Cs6K6Al2As3P3 (space group R-3); ML-DFT-HSE06; ΔE_f: -0.50 eV atom⁻¹
lead scandium tin oxide Pb3Sc2SnO9 (space group Pca21); ML-DFT-r2SCAN; shear modulus G: 62 GPa
Hf-Ni-Pd-Zn compound HfNiPdZn (space group F-43m), (331)-oriented surface; ML-DFT-r2SCAN; surface energy γ: 1.84 J/m²
Sc2InC (space group P63/mmc); ML-r2SCAN+rVV10; predicted E_gap: 0.00 eV
radium gallium oxide RaGa4O7 (space group P63/m), antisite gallium on the radium sublattice; ML-r2SCAN with HSE06 band edges (remark: further charges may be stable); (1+/0) CTL above the VBM: 2.97 eV
Sr2PdSn6 (space group Cmce), (001) surface; ML-DFT-r2SCAN; vacuum work function: 3.69 eV
a-BaSbTe (atomic ratio Ba:Sb:Te = 16:17:67); ML-r2SCAN+rVV10 (remark: a learned potential made the glass); mass density: 5.65 g/cc
Ta(110) [Im-3m]/CaMg2Bi2(0001) [P-3m1] contact; ML-r2SCAN+rVV10 with HSE06 band edges (remark: this method failed a lab check); Schottky barrier height for electrons: 0.25 eV